Properties predicted by machine learning for known or invented materials:

Compound & Symmetry & Case & Theory & Workfunction [eV] \\
\hline
(201)-oriented La$_4$ScON$_4$ surface & C2/m & - & ML-r2SCAN+rVV10 & 2.3 \\
(20-21)-oriented AlAu surface & P6$_3$/mmc & - & ML-DFT-PBEsol & 4.5 \\
Sc4Al2N & Cmmm & (110) surface & ML-DFT (r2SCAN) & 3.1 \\
VTaLa4 & P4/mmm & (201) surface & ML-DFT (r2SCAN) & 2.9 \\
Hf8Cd2Al2N5 & R3m & (11-20) surface & ML-DFT-PBEsol & 3.6 \\
(100)-oriented MgPd$_6$Sn surface & P4/mmm & - & ML-DFT (r2SCAN) & 4.6 \\
Ru2SnGe & P4/mmm & (111) surface & ML-DFT (r2SCAN) & 4.7 \\
(0001)-oriented ordered Mg$_{0.875}$Cd$_{0.125}$ surface & P-6m2 & - & ML-DFT (r2SCAN) & 3.8 \\
(331)-oriented Au$_2$CoAg surface & Fm-3m & - & ML-DFT (r2SCAN) & 4.7 \\
(110)-oriented LuRh$_3$ surface & Pm-3m & - & ML-DFT (r2SCAN) & 4.1 \\
NiCuAu & Cmcm & (010) surface & ML-DFT (r2SCAN) & 4.9 \\
(0001)-oriented Ca$_2$LaNi$_5$W surface & P-6m2 & - & ML-DFT (r2SCAN) & 2.5 \\
(112)-oriented SrMgAu$_2$Ga surface & I-4m2 & - & ML-DFT (r2SCAN) & 3.5 \\
(010)-oriented KNaSrHgSbAs surface & Pmc2$_1$ & - & ML-DFT (r2SCAN) & 1.9 \\
LiAlSi & Cmmm & (001) surface & ML-DFT (r2SCAN) & 3.7 \\
VCo2Pt3 & Cmmm & (113) surface & ML-DFT (r2SCAN) & 5.0 \\